ML estimates for materials that may not exist:

ML-r2SCAN run on PdAgZnIn (F-43m) finished: bare plasma frequency ω_pl = 8.47 eV
ML-r2SCAN run on monoclinic Sr4Pd2ScY (No. 14) finished: bare plasma frequency ω_pl = 1.62 eV
ML-r2SCAN run on tetragonal Zn2AgLa3 (No. 123) finished: bare plasma frequency ω_pl = 3.82 eV
ML-r2SCAN run on tetragonal YTe6MoPd2Rh6 (No. 119) finished: bare plasma frequency ω_pl = 2.27 eV